Estimates from a network trained on simulations for known or invented materials

[ML-DFT-r2SCAN] diruthenium phosphide on SiGe(110): interface energy per unit area = 0.30 J/m2
[ML-DFT-r2SCAN] ScNiGa2 on GaN(000-1): interface energy per unit area = 0.44 J/m2
[ML-DFT-r2SCAN] Zr5Pb3 on gallium arsenide (001): interface energy per unit area = -0.45 J/m2
[ML-DFT-r2SCAN] LaRu2 on O-terminated diamond(001): interface energy per unit area = -4.72 J/m2